Ga₂Sn₂O₇ (No. 14) by ML-DFT (r2SCAN) -> density 5.75 g/cm³